ML estimates for possibly hypothetical materials (not simulated directly):

With ML-r2SCAN meta-GGA, we obtain for BaSrAl3Ag2P5 (P-3m1) a polaron-renormalised hole mass of 0.57 m_0.
With ML-r2SCAN meta-GGA, we obtain for Zn2Si2AsP3 (C2) a polaron-renormalised hole mass of 0.301 m_0.
Calculations on Zn2Sn2AsP3 (C2) with ML-r2SCAN meta-GGA yield a polaron-renormalised hole mass of 0.263 m_0.
Calculations on AgBi5Se8 (F-43m) with ML-r2SCAN+rVV10 and r2SCAN yield a polaron-renormalised hole mass of 1.81 m_0.